Machine-learning estimates, not calculations

At the surrogate HSE06 level, the S_C-Te_Si complex in 4H-SiC shows an association energy for S_C(+2) + Te_Si(0) → S_C–Te_Si(+2) of 0.7 eV.
At the ML-estimated HSE06 level, substitutional Y on the Mo sublattice beside N replacing a S atom in bulk 2H-MoS2 shows a defect-pair binding energy for N_S(-1) + Y_Mo(-1) → N_S–Y_Mo(-2) of 0.1 eV.
At the surrogate HSE06 level, the Ga_Mg-K_Mg complex in B1 MgO shows a neutral complex dissociation energy of 5.81 eV.
At the ML-HSE06 level, an extra Al atom between lattice sites immediately neighbouring one Sr atom in place of a host Al atom in α-Al2O3 shows a binding energy (positive if they attract) (Sr_Al(0) + Al_i(+3) → Sr_Al–Al_i(+3)) of 0.99 eV.
At the estimated HSE06 level, a complex of a Re atom occupying an In site and a V_O vacancy in c-In2O3 shows a fixed-charge binding energy for Re_In(+4) + v_O(+2) → Re_In–v_O(+6) of -2.4 eV.
At the ML-estimated HSE06 level, Ga on Sb's site next to Mo on Ga's site in zinc-blende GaSb shows a binding energy (positive if they attract) (Ga_Sb(-2) + Mo_Ga(+1) → Ga_Sb–Mo_Ga(-1)) of 0.93 eV.
According to ML-HSE06, substitutional Na on the Ga sublattice paired with a Zr_Ga substitution in wurtzite GaN (space group P63mc) (remark: shallow levels aren't counted) has a transition level below conduction band (0/-1) of 2.5 eV.
At the ML-HSE06 level, Mn at a site normally held by Al adjacent to a single Y atom replacing Al in rhombohedral perovskite LaAlO3 shows a binding energy (positive if they attract) (Mn_Al(+2) + Y_Al(+1) → Mn_Al–Y_Al(+3)) of 0.06 eV.
At the ML-HSE06 level, the H interstitial carrying total charge -1 in GeO2 (α-quartz) shows an energy barrier for diffusion (excluding formation) of 0.6 eV.
According to ML-estimated HSE06, Hf in place of one Zn atom paired with Y replacing a Zn atom in cubic ZnTe has a stabilization energy of the pair in Hf_Zn(0) + Y_Zn(+1) → Hf_Zn–Y_Zn(+1) of 0.23 eV.
According to ML-HSE06, a complex of F at a Se site and a C_i interstitial in zinc-blende ZnSe (space group F-43m) (remark: shallow levels aren't counted) has a transition level for 0/-1 relative to the VBM of 2.22 eV.
According to surrogate HSE06, the H interstitial paired with Be on the Sn sublattice at nearest-neighbour distance in rutile SnO2 has an energy gain upon Be_Sn(0) + H_i(+1) → Be_Sn–H_i(+1) of 0.97 eV.